Machine-learning estimates, not calculations

HfTe5(010) [Cmcm] with a Nb2GaC(0001) [P63/mmc] overlayer | ML-r²SCAN+rVV10 | work of separation: 2.28 J m⁻²